ML estimates for materials that may not exist (not simulated directly)

Crystal  Symmetry  Case  Functional  Surface energy σ [J m⁻²]
In<sub>4</sub>ScLuO<sub>4</sub>  R-3m  (0001) face  ML-DFT-r2SCAN  0.3
Rb3Co(CN)6  P21/c  (110) surface  ML-r2SCAN+rVV10  0.3
Al<sub>4</sub>O<sub>3</sub>N  Pm-3m  (100) face  ML-DFT-r2SCAN  0.8
MnRu<sub>2</sub>VB<sub>2</sub>  Cmmm  (021) face  ML-DFT-r2SCAN  2.9
CuTi<sub>2</sub>Ta<sub>10</sub>SbO<sub>22</sub>  P1  (11-1) face  ML-r2SCAN+rVV10  1.2
HfPt<sub>2</sub>O<sub>6</sub>  P-31m  (10-11) face  ML-r2SCAN+rVV10  1.9
ScZr3P3Br2  P2/c  (100) surface  ML-DFT-r2SCAN  0.1
Sc<sub>3</sub>GeS<sub>2</sub>  Immm  (103) face  ML-DFT-r2SCAN  0.7